- Ba2YSbO6 [P21/c], C on Sb's site, in the growth that favours it most: ML-r2SCAN with HSE06 band edges (remark: further charges may be stable) defect formation enthalpy with the Fermi energy at midgap 2.76 eV
- Ca2SiO4 [P4122], O migration by the vacancy mechanism, charge: -2, path: the easiest: ML-HSE06 on a learned potential's paths diffusion barrier 0.59 eV
- monoclinic As$_2$Se$_2$S [P2$_1$/m, No. 11]: ML-r2SCAN+rVV10 hole effective mass 0.72 m₀
- monoclinic C$_{14}$Br$_8$CuN$_8$ [Cc, No. 9]: ML-r2SCAN+rVV10 K$_0$ 12.9 GPa